Machine-learning estimates, not calculations

formula	space group	system	method	association energy (positive if bound) for Li_Al (q = -2) + Fe_i (q = +2) -> (Li_Al-Fe_i) (q = 0) [eV]
α-alumina	R-3c, No. 167	lithium–iron defect pair (Li_Al–Fe_i)	surrogate HSE06	2.62